Estimates for ideal, clean interfaces

P21/c MoO2(10-1) on P-3m1 Ta2C(10-10) / surrogate r2SCAN+rVV10 / W_sep 4.7 J/m²
Fd-3m LaRu2(100) on P21/c Ca3WO6(010) / surrogate r2SCAN+rVV10 (remark: this method failed a lab check: work of separation) / W_sep 1.7 J/m²
BaMoO3(100)/ZnTe(100) junction / surrogate r2SCAN+rVV10 (remark: this method failed a lab check: work of separation) / W_sep 0.9 J/m²
LaSF(001)/MgTa2O6(100) junction / surrogate r2SCAN+rVV10 / W_sep 0.9 J/m²
Pb(001) deposited on YSi(010) (CrB structure) / surrogate r2SCAN+rVV10 (remark: this method has passed no lab check, and failed one on pairs that react) / W_sep 1.3 J/m²
Ti2GaN(0001)/Bi2Se3(0001) junction / surrogate r2SCAN+rVV10 (remark: this method failed a lab check: work of separation) / W_sep 2.9 J/m²
Co2FeAl(111)/Hf2Si(211) junction / surrogate r2SCAN+rVV10 / W_sep 4.5 J/m²
V(100)/Ta3B2(110) junction / surrogate r2SCAN+rVV10 / W_sep 5.3 J/m²
Y(0001) on MgF2(101) (rutile structure) / surrogate r2SCAN+rVV10 (remark: this method failed a lab check: a work of adhesion's change between two substrates) / W_sep 0.9 J/m²
I4/mmm MoSi2(101) on Fm-3m VN(100) / surrogate r2SCAN+rVV10 / W_sep 1.8 J/m²
Sc(0001) deposited on Mo2C(101) (ζ-Fe2N structure) / surrogate r2SCAN+rVV10 (remark: this method has passed no lab check, and failed one on pairs that react) / W_sep 4.3 J/m²
W2B(101)/CrB4(101) junction / surrogate r2SCAN+rVV10 / W_sep 4.5 J/m²
R3m Sb2TeSe2(0001) on P-3m1 CaCd2P2(0001) / surrogate r2SCAN+rVV10 / W_sep 0.5 J/m²
Fm-3m Fe3Al(100) on I4/mmm Sr2TiO4(001) / surrogate r2SCAN+rVV10 (remark: this method failed a lab check: work of separation) / W_sep 1.5 J/m²
Fe(110) deposited on C(0001) (graphite structure) / surrogate r2SCAN+rVV10 (remark: this method failed its lab check) / W_sep 0.6 J/m²
TiAl(110)/BaZnOS(010) junction / surrogate r2SCAN+rVV10 (remark: this method failed a lab check: work of separation) / W_sep 0.9 J/m²